triclinic AuBaBi3Po2Sn2 (space group P-1) was studied in ML-r2SCAN+rVV10, where its shear modulus equals 13.6 GPa.